ML-r2SCAN gives MgGe(LuO₃)₂ [Cm] an optical reflectivity at photon energies below E_g of 0.096. ML-r2SCAN gives Y4Al3GaO12 [C2] an optical reflectivity at photon energies below E_g of 0.107. ML-HSE06 predicts that Zn₂AlCr₃Se₈ [R3̄m] has an optical reflectivity at photon energies below E_g of 0.239. ML-HSE06 gives Sr₂CoMoO₆ [P2₁/c] an optical reflectivity at photon energies below E_g of 0.140. ML-r²SCAN and r²SCAN+rVV10 predicts that CsNaSe [P4/nmm] has an optical reflectivity at photon energies below E_g of 0.102. ML-HSE06 predicts that RaHfSi3O9 [P-6c2] has an optical reflectivity at photon energies below E_g of 0.0611. ML-HSE06 predicts that GaNO₄ [Cmcm] has an optical reflectivity at photon energies below E_g of 0.071. ML-HSE06 gives Ag2ZnSnO4 [I-4] an optical reflectivity at photon energies below E_g of 0.131.